# A fitted model's guesses

When a (10-14)-oriented rhombohedral CaMg2Mo3O12 surface (space group #167) is calculated with ML-DFT-r2SCAN, the ionization potential is 7.56 eV.
We ran ML-DFT-r2SCAN on the (013) surface of Sr3Pt4Bi4 (space group Immm) and found that its surface energy is 0.58 J/m².
When amorphous Nb82Zr18 oxide is calculated with ML-r²SCAN+rVV10 (remark: a learned potential made the glass), the density is 4.42 g/cm³.
When amorphous Hf79B21 is calculated with ML-DFT-r2SCAN (remark: a learned potential made the glass; the modulus is about 15% above a fully relaxed glass's), the Young's modulus is 114 GPa.
When TiGa3 on an AlP(110) substrate is calculated with ML-DFT-r2SCAN, the interface energy is 1.15 J/m².
We ran ML-DFT-r2SCAN on a dilute Sc solute in Ir (space group Fm-3m) and found that its heat of solution from its element is -2.41 eV.
When InSbMoO6 (space group P2) is calculated with ML-r²SCAN+U, the hole mass is 5.2 m_e.
We ran ML-r²SCAN with HSE06's shift on amorphous 65.3B2O3·18.2TiO2·16.5SiO2 (remark: a learned potential made the glass; this method failed a lab check) and found that its predicted Tauc gap is 5.12 eV.
We ran ML-r²SCAN+rVV10 with HSE06 band edges on Ba on K's site in KCdSb (space group P4/nmm) (remark: further charges may be stable) and found that its transition level above valence band (+1/0) is 0.32 eV.
When a (100)-oriented monoclinic CuAsTe surface (space group #12) is calculated with an ML model of the study of adsorption in HSE06 (starting from r²SCAN+rVV10's structures), the adsorption energy of H by HSE06 is 0.65 eV.
We ran ML-DFT-r2SCAN on amorphous 72SiO2·22B2O3·6.1CaO (remark: a learned potential made the glass) and found that its static dielectric constant is 4.10.
When monoclinic La6CoIn2 (space group #12) is calculated with ML-DFT-r2SCAN, the plasma frequency is 2.41 eV.
When Pd(111) in contact with Si3N4(0001) (α-silicon nitride type) is calculated with ML-r²SCAN+rVV10 (remark: this method failed a lab check), the work of separation is 2.25 J/m².
When a (11-24)-oriented hexagonal CaGa(BO3)F2 surface (space group #190) is calculated with ML-DFT-r2SCAN, the surface energy is 0.85 J/m².
We ran ML-HSE06 on a learned potential's paths on V(K) migration in tetragonal K2PtCl4 (space group #123) (ion charge: 1, path: the easiest) and found that its migration barrier is 0.51 eV.
We ran ML-r²SCAN+rVV10 on C4H4BrN2O3Rb (space group P21/c) and found that its hole mass is 13.2 m_e.